{"formula": "amorphous Hf60P20B12Si8 oxide", "xc": "ML-r²SCAN+rVV10", "remark": "a learned potential made the glass", "energy of formation from the elements [eV atom⁻¹]": -3.3}
{"formula": "amorphous Sn61In20Zr19 oxide", "xc": "ML-r²SCAN+rVV10", "remark": "a learned potential made the glass", "energy of formation from the elements [eV atom⁻¹]": -2.1}
{"formula": "Zr₇₀W₂₇Al₃ metallic glass", "xc": "ML-r²SCAN", "remark": "a learned potential made the glass", "energy of formation from the elements [eV atom⁻¹]": 0.2}
{"formula": "a-Co₄₇B₄₂Mo₁₁", "xc": "ML-r²SCAN", "remark": "a learned potential made the glass", "energy of formation from the elements [eV atom⁻¹]": 0.0}
{"formula": "amorphous Sn42Hf29Ti29 oxide", "xc": "ML-r²SCAN+rVV10", "remark": "a learned potential made the glass", "energy of formation from the elements [eV atom⁻¹]": -2.8}
{"formula": "a-Zr₀.₇₆Sn₀.₂₄O₁.₄₅₅N₀.₃₆₄", "xc": "ML-r²SCAN+rVV10", "remark": "a learned potential made the glass", "energy of formation from the elements [eV atom⁻¹]": -2.8}
{"formula": "a-Si₀.₉₄Al₀.₀₆O₁.₃₃₇N₀.₄₂₂", "xc": "ML-r²SCAN+rVV10", "remark": "a learned potential made the glass", "energy of formation from the elements [eV atom⁻¹]": -2.4}
{"formula": "amorphous 41.2SrO–21.2Li₂O–27.9BaO–9.7GeO₂ (mol%)", "xc": "ML-r²SCAN+rVV10", "remark": "a learned potential made the glass", "energy of formation from the elements [eV atom⁻¹]": -2.6}
{"formula": "a-Ge₃₇Se₅₄S₉", "xc": "ML-r²SCAN+rVV10", "remark": "a learned potential made the glass", "energy of formation from the elements [eV atom⁻¹]": -0.2}
{"formula": "amorphous 40.9In₂O₃–54SnO₂–5.1Ga₂O₃ (mol%)", "xc": "ML-r²SCAN+rVV10", "remark": "a learned potential made the glass", "energy of formation from the elements [eV atom⁻¹]": -1.8}
{"formula": "a-B₃₃N₃₉Si₁₅Se₁₃ (density 2.915 g/cm³)", "xc": "ML-r²SCAN+rVV10", "remark": "a learned potential made the glass", "energy of formation from the elements [eV atom⁻¹]": -0.7}
{"formula": "a-Ge₇Se₇₂S₂₁", "xc": "ML-r²SCAN+rVV10", "remark": "a learned potential made the glass", "energy of formation from the elements [eV atom⁻¹]": 0.0}